# Output of a DFT surrogate for real and hypothetical materials (not calculations)

## Zr₈O in I4/mmm, (001)-oriented surface
ML-DFT (r2SCAN) results
workfunction: 3.4 eV